Estimated by a model fitted to DFT

Crystal; Theory; Remark; Interfacial work of separation [J/m²]
P-4m2 CdZnTe2(100) [zincblende (110)] covered by Pnma NaMgF3(001); estimated r²SCAN+rVV10; -; 0.29
F-43m GaP(110) covered by Cmcm TiSi2(021); estimated r²SCAN+rVV10; this method failed a lab check: work of separation; 1.39